Estimates, from a fitted model

# ML-estimated volume per atom [Å³]; ML-estimated incompressibility [gigapascals]; ML-estimated Debye temperature Θ_D [K]
LiV₂Bi₃O₁₀: 13.97, 63, 302
Ba₄NbNO₅: 18.31, 74, 269
KCa7Pt3O12F3: 13.31, 109, 383
B₃H₂CSeO₈: 10.66, 31.4, 370
DyMn₃: 16.99, 77, 300
O8B0.95Bi0.05 [I4/mmm]: 14.29, 11.2, 261
Ba7Ge6Pd2F30: 16.52, 42.6, 255
SmVS₄: 22.1, 57, 270
Ce3AlAs0.665N0.285: 27.1, 56, 218
CaH7C5N2O4F: 9.83, 21.8, 359
Zn₂P₂H₁₀CCl₂O₁₁: 10.58, 31.5, 355
Ce₂V₂AuO: 18.84, 96, 235
tetragonal Sr₂.₄Ca₀.₆Fe₂O₅Br₂ [I4/mmm]: 16.44, 73, 322
YMn2CuO8: 12.48, 95, 421
InAsH₅NO₅: 10.13, 35.6, 330
YV₄HO₁₂: 12.87, 76, 399
Nb₃Sb₈: 23.2, 98, 303
Na3VCO8: 13.01, 34.8, 357
PbIBr (lead bromoiodide): 34.4, 19.1, 104
Cs₂Sn₀.₉Pb₀.₁Cl₆: 31.1, 10.2, 129
NaReB₂H₃N₃O₄: 11.56, 28.4, 340
monoclinic Bi₂MnTe₅Br₂O₁₃ [P2₁/c]: 17.28, 40.3, 218
C₅H₉O₃Cl₂F: 10.43, 12.0, 279
Tl7Ni3: 21.4, 56, 155